Machine-learning estimates, not calculations

estimated HSE06 run on beta-Ga2O3 [C2/m], complex of a Re_Ga substitution and a Fe atom at an interstitial site finished: complex binding energy with E_F at the conduction band's bottom = 0.35 eV
estimated HSE06 run on zinc-blende InP, Sb_In substitutional defect and the Cd-on-In substitution on neighbouring sites finished: binding energy at E_F = the valence band's top = 0.61 eV
ML-estimated HSE06 run on corundum (Al2O3), I on the O site paired with a H_i interstitial finished: binding energy (positive if they attract) (I_O(-1) + H_i(-1) → I_O–H_i(-2)) = 0.2 eV
ML-estimated HSE06 run on wurtzite AlN, Cd substituting for Al paired with the N vacancy finished: binding energy, neutral complex from neutral partners = 5.23 eV
ML-HSE06 run on 4H-SiC [P63mc], boron substituting for silicon next to a N_i interstitial finished: binding energy (positive if they attract) (between neutral defects) = 2.94 eV
ML-predicted HSE06 run on bixbyite Sc2O3, Ba on Sc's site next to interstitial H finished: Fermi-level-dependent binding energy at the conduction band's bottom = 0.01 eV
ML-estimated HSE06 run on bixbyite In2O3, calcium replacing an indium atom paired with a V_In vacancy finished: complex binding energy for total charge 0 = 1.2 eV
surrogate HSE06 run on crystalline InGaZnO4, with Ga and Zn ordered in rows, F_i defect as a nearest neighbour of a single Zr atom replacing Ga finished: reaction energy gain for Zr_Ga(+1) + F_i(+1) → Zr_Ga–F_i(+2) = 0.12 eV
estimated HSE06 run on diamond cubic Si, nearest-neighbour pair of the Ag_Si substitutional defect and the Zn_Si substitutional defect finished: binding energy for Ag_Si(+1) + Zn_Si(0) → Ag_Si–Zn_Si(+1) = 1.73 eV
ML-HSE06 run on monoclinic HfO2 [P21/c], boron on the hafnium site paired with an iron interstitial finished: fixed-charge binding energy (q = -2) = 1.66 eV
ML-predicted HSE06 run on hexagonal La2O3, substitutional Y on the La site paired with a single Mn interstitial at nearest-neighbour distance finished: pair binding energy at total charge +1 = 0.32 eV
ML-estimated HSE06 run on alpha-quartz SiO2, Ca substituting for Si next to a V_O vacancy finished: complex binding energy, Ca_Si(-1) + v_O(+2) → Ca_Si–v_O(+1) = 5.05 eV
estimated HSE06 run on wurtzite ZnO [P63mc], single N atom replacing O and substitutional P on the Zn site side by side finished: charge-neutral pair binding energy = 2.59 eV
ML-HSE06 run on wurtzite GaN, Y on the Ga sublattice with a single F interstitial as its nearest neighbour finished: binding energy for E_F pinned at the valence band's top = 0.55 eV
surrogate HSE06 run on HfSiO4 [I41/amd], substitutional Nb on the Hf sublattice beside F in place of one O atom finished: equilibrium binding energy at mid-gap = 0.02 eV
ML-estimated HSE06 run on molybdenite (MoS2) [P63/mmc], Ti_Mo-Zr_Mo complex finished: binding energy (positive if they attract) (Ti_Mo(0) + Zr_Mo(-2) → Ti_Mo–Zr_Mo(-2)) = 0.13 eV